Estimates, from a fitted model

For each compound: ML-estimated Young modulus [GPa]; ML-estimated Debye temperature θ_D [K]; ML-estimated thermal conductivity [W/m·K]
Ti3Si0.35Ge0.65C2 (P63/mmc) 320, 730, 32
Y0.57Fe2.43 140, 367, 16
Zr2Ba3AsN10 (P21/c, No. 14) 120, 356, 2.7
CFKN5 26, 287, 2.0
ScB4H20Se (P21/c, No. 14) 17, 304, 2.4
Mn3Sr4S10 62, 282, 1.2
Ge0.07Si0.93 150, 578, 40
V2B 420, 788, 59
Mo5Cu3 250, 416, 29
K0.72Sr0.28Fe2As2 71, 252, 2.7
V2Hf2C3N 420, 608, 16
Fe2InY6 76, 245, 1.3
WZrO5 100, 343, 3.9
AlNi2B2 250, 590, 34
Mo0.77V0.23 290, 445, 120
InZr2Si 160, 345, 24
Nd2.57Ca2.43Ge4 100, 287, 4.4
Ti0.3Nb0.7C 500, 830, 42
Zr0.28Ti0.72B2 555, 1088, 100
B3ReO8 65, 373, 7.0
GaTi3C 250, 556, 19
Ti0.07V0.93C 450, 919, 27
PtTi4C3 300, 575, 20
Ni3Si5 (I4/mmm) 160, 474, 46
Cd3Zr2O7 150, 419, 3.0
TiCoP 310, 617, 11
SnDy2C 120, 279, 16
PtRhSm 170, 251, 14
VC0.176O0.704 290, 618, 10
CaFe2As1.92P0.08 71, 255, 2.9
CrLu14O24 190, 387, 5.0
NbHo2LaSe7 80, 236, 0.65